At the ML-RPBE level, the Ag₂MgGeSe₄(312) surface (I4̄, No. 82) shows a RPBE adsorption energy of O of 1.18 eV.
According to ML-RPBE, a (110)-oriented surface of Ni₂TaGa intermetallic (Fm3̄m, No. 225) has a RPBE adsorption energy of O of -1.83 eV.
According to ML-RPBE, the Zr₁₂Al₂₄SiGe₃(010) surface (Cmmm, No. 65) has a RPBE adsorption energy of H of -0.07 eV.
At the ML-RPBE level, the Hf₆Sc₄In₄Ga₆Cu₅(010) surface (Amm2, No. 38) shows a RPBE adsorption energy of H of -0.78 eV.